Surrogate-model predictions

## yttrium oxyfluoride [R-3m, no. 166], diffusion of the Fe(Y)-V(Y) complex, rhombohedral, charge state -3
surrogate DFT-r2SCAN results
migration barrier: 2.95 eV

## zinc selenide [F-43m, no. 216], diffusion of the Ta(Zn)-V(Zn) complex, zinc-blende, charge state +1
ML-DFT-HSE06 results
migration barrier: 1.77 eV